ML estimates for real and hypothetical materials.

[ML-r2SCAN+rVV10] W(111)–1L-Bi₂Se₃ interface: unrelaxed work of separation = 4.62 J/m²
[ML-r²SCAN] Be₃Al₂Ge₃ [Pnma], (001) surface plane: work function = 4.47 eV
[ML-r²SCAN] ScGaAl [I4₁/amd]: predicted band gap = 0.00 eV
[ML-r²SCAN] ordered Ba₀.₅Sr₀.₅CuSF [P4mm]: electronic permittivity = 5.05
[ML-r²SCAN] Ba₂In₂O₅ [P4/mmm], (113) surface plane, from the bulk band edges: ionization energy = 4.02 eV
[ML-r2SCAN with HSE06's shift] non-crystalline aluminum-selenium (32 at.% Al and 68 at.% Se) (remark: a learned potential made the glass; this method failed a lab check): predicted Tauc gap = 2.28 eV
[ML-r²SCAN] a-SiO₂/a-HfO₂ heterostructure with a ternary oxide interlayer of 75 cation% Nb and 25 cation% Ge (remark: a learned potential made the glass; this method failed a lab check; the HfO2 is largely crystalline): threshold shift = -0.188 V
[ML-r²SCAN] HoCoGe3 [I4mm]: plasma frequency = 3.71 eV
[ML-HSE06] amorphous Si16Ga5Se79 (remark: a learned potential made the glass): predicted gap without tail states = 2.34 eV
[ML-HSE06] LaAgMg2F8 [P23]: predicted band gap = 5.36 eV
[ML-r2SCAN+rVV10] Cd(10-10)–1L-MoS₂ interface: unrelaxed work of separation = 0.44 J/m²
[ML-HSE06 with spin–orbit coupling] Al0.625Ga0.375As/AlAs on AlAs0.5P0.5(001) (remark: this method failed a lab check): hole barrier from the first layer into the second = 0.24 eV